Estimated by a model fitted to DFT

In(101)/CaZrO3(001) (orthorhombic perovskite structure) was studied in estimated r2SCAN+rVV10 (remark: this method failed a lab check: a work of adhesion's change between two substrates), where its interfacial cleavage energy equals 0.67 J/m².